Approximate values: calculated results with some random noise added.

For monolayer MoSi₂N₄ stacked on monolayer BiTeCl (remark: this method failed a lab check: barrier for holes), the valence band offset (BiTeCl relative to MoSi₂N₄) at the approximate r2SCAN+rVV10 with HSE06 band edges level of theory is -0.96 eV.
For reference, the approximate r2SCAN+rVV10 with HSE06 band edges conduction band offset (SnS relative to MoTeSe) for monolayer SnS stacked on monolayer MoTeSe is 0.80 eV.
For As for Si in the film (site 11, with 5 Ti and 2 Si as neighbours) at a contact of amorphous Ti0.50Si0.50 on Si, sample 6, the change in n-type Schottky barrier height at the approximate r2SCAN (VASP, relaxed) level of theory is about 0.11 eV.
Note that the approximate HSE acceptor ionization energy (0/−) for a pair made of O on the C site and O on the C site in 4H-carborundum is about 3.4 eV.
The approximate HSE06 + spin-orbit coupling value of the conduction band offset (Al₀.₅₆₂₅Ga₀.₄₃₇₅N relative to In₀.₃₇₅Al₀.₆₂₅N) for an In₀.₃₇₅Al₀.₆₂₅N/Al₀.₅₆₂₅Ga₀.₄₃₇₅N heterostructure on a (0001) GaN substrate is 1.28 eV.
